Estimates for ideal, clean interfaces

formula	method	remark	work of separation [J/m²]
orthorhombic TiSi(110)/rhombohedral Sr2NI(10-14) stack	surrogate r²SCAN+rVV10	this method failed a lab check: work of separation	1.02